Ir(001)/B-terminated NbB₂(0001) (aluminium diboride type) interface / ML-r²SCAN+rVV10 (remark: this method failed a lab check) / work of separation 5.23 J/m²
Hf(0001)/TiSi-terminated Ti₅Si₃(0001) (Mn5Si3 type) interface / ML-r²SCAN+rVV10 (remark: this method failed a lab check) / work of separation 3.86 J/m²